Surrogate-model predictions

Calculations on the vacancy–Sn complex (Va_Ge–Sn_Ge) in zinc blende SiGe (ordered arrangement of the alloy atoms) with estimated HSE06 yield an E_b (Sn_Ge⁰ + Va_Ge²⁻ ⇌ (Sn_Ge–Va_Ge)²⁻, isolated defects minus complex) of 0.53 eV.

With surrogate r2SCAN, we obtain for the Ni–vacancy pair moving on the Zr sublattice in monoclinic zirconium(IV) oxide [P2₁/c] (+2 charge state) a migration barrier of 3.25 eV.

Calculations on the Sn–Si complex (Sn_Zn–Si_In) in InGaZnO₄ (indium gallium zinc oxide) [P2/m] (ordered arrangement of the alloy atoms) with ML-HSE06 (remark: shallow levels aren't counted) yield a triple donor level (3+/2+) above E_v of 2.76 eV.

With estimated HSE06, we obtain for As on Ga's site next to interstitial vanadium (V, which isn't a vacancy) in zinc-blende GaAs [F-43m] (remark: shallow levels aren't counted) a double donor level (2+/+) below E_c of 1.12 eV.

With ML-HSE06, we obtain for the K–Ga complex (Kᵢ–Ga_C) in 4H-carborundum [P6₃mc] (remark: shallow levels aren't counted) a donor level (+/0) above E_v of 0.79 eV.

Calculations on the Si–Fe complex (Si_Y–Fe_Y) in cubic yttrium sesquioxide [Ia3̄] with surrogate HSE06 yield an E_b (Fe_Y⁰ + Si_Y⁺ ⇌ (Fe_Y–Si_Y)⁺, isolated defects minus complex) of 0.47 eV.

With ML-HSE06, we obtain for interstitial C next to interstitial H in 2H-MoS2 [P63/mmc] an E_b (neutral defects, isolated defects minus complex) of 2.17 eV.

With ML-predicted HSE06, we obtain for the P–Fe complex (P_C–Fe_C) in cubic diamond (carbon) an E_b (Fe_C⁻ + P_C⁺ ⇌ (Fe_C–P_C)⁰, isolated defects minus complex) of 0.88 eV.

With estimated HSE06, we obtain for the Na–Al complex (Na_Si–Al_Si) in zircon-type hafnium(IV) silicate an E_b (Al_Si⁻ + Na_Si⁰ ⇌ (Al_Si–Na_Si)⁻, isolated defects minus complex) of 0.4 eV.

With ML-predicted HSE06, we obtain for the In–Br complex (In_Cd–Br_Te) in zinc blende cadmium(II) telluride an E_b (Br_Te⁺ + In_Cd⁺ + 2 e⁻ ⇌ (Br_Te–In_Cd)⁰, isolated defects minus complex) of 0.06 eV.

With ML-predicted HSE06, we obtain for Li on Si's site next to N on O's site in alpha-quartz SiO2 [P3221] (remark: shallow levels aren't counted) a transition level (3-/4-) above E_v of 6.09 eV.

With ML-predicted HSE06, we obtain for the S–Mg complex (S_O–Mg_Ti) in rutile (titanium(IV) oxide) an E_b (Fermi level at the host's own trapped hole's level, isolated defects minus complex) of 0.97 eV.